## amorphous Ta27Al26Sr24As23 oxide
ML-HSE results
remark: a learned potential made the glass
predicted bandgap energy with band tails included: 5.04 eV

## amorphous La70Sr30 oxide
ML-r2SCAN with HSE06's shift results
remark: a learned potential made the glass; this method failed a lab check
predicted Tauc bandgap E_g: 4.55 eV

## Ga on amorphous HfO2
ML-r²SCAN results
remark: a learned potential made the glass; this method failed a lab check
effective work function: 3.90 eV

## Mg2Zr4Tl2Te11Pd3 in No. 2, temperature: 300
ML-r2SCAN+rVV10 results
r2SCAN-BTE orientationally averaged lattice thermal conductivity at 300 K in the isotopically pure limit: 0.47 W m⁻¹ K⁻¹

## Fr2Ag(SCN)3 in P21/c, (001) surface, from the bulk band edges
ML-r²SCAN results
ionization potential: 5.35 eV

## In0.875Ga0.125As/ZnSe0.75Te0.25 on Si(001)
ML-HSE06+SOC results
remark: this method failed a lab check
valence band step from ZnSe0.75Te0.25 to In0.875Ga0.125As: 0.73 eV

## a-Si0.48Y0.21Mg0.2Al0.11O1.234N0.271
ML-r²SCAN results
remark: a learned potential made the glass
static k value: 9.7

## amorphous 46.2HfO2-15La2O3-28.7TiO2-10Nb2O5 (mol%)
ML-r2SCAN+rVV10 results
remark: a learned potential made the glass
E-modulus: 110 GPa